Neural-network predictions for real and hypothetical materials (not calculations):

* Ca3Cr2Si4O14 (space group C2/c), neutral Ca vacancy, Ca-rich: ML-r2SCAN ΔE_f 8.44 eV
* amorphous SiO2/HfO2 with an oxide layer of 75% Ac and 25% Pb: ML-r2SCAN (remark: a learned potential made the glass; this method failed a lab check; the HfO2 is largely crystalline) shift in threshold voltage -0.758 V
* indium phosphide/aluminum antimonide interface on Al0.75Ga0.25As0.1875Sb0.8125(001): ML-HSE06 with spin–orbit coupling (remark: this method failed a lab check) ΔE_c (second layer relative to the first layer) 0.90 eV
* SrIn14TcO24 (space group P-1): ML-r2SCAN m_h 14.6 m0
* Zr2PbC MAX phase, point defect V_{C}^{×}, C-rich: ML-r2SCAN ΔE_f 3.41 eV
* amorphous H46Ta46N8 at 2.091 g/cm³: ML-r2SCAN+rVV10 (remark: a learned potential made the glass) elastic modulus 174 GPa
* (100)-oriented Ru3GaGe2 surface (space group C2/c): ML-RPBE E_ads of OH (RPBE) 0.24 eV
* PbSn0.75Zr0.25O3/lanthanum yttrium oxide interface on PbHfO3(001): an ML model of a dielectric-dependent hybrid with spin–orbit coupling (remark: this method failed a lab check) ΔE_v (first layer relative to the second layer) 0.54 eV
* Li2SeS3 (space group P21/c): ML-HSE06 predicted band-gap energy 2.21 eV
* KCa2Ge2 (space group P4122): ML-G0W0 with spin-orbit coupling predicted band-gap energy 0.87 eV
* lead(111) in contact with bismuth oxychloride (001): ML-r2SCAN+rVV10 with HSE06 band edges n-type SBH -0.15 eV
* zinc oxide (10-10) with a barium chloride (001) overlayer: ML-r2SCAN+rVV10 (remark: this method failed a lab check) work of separation (WoS) 0.73 J/m2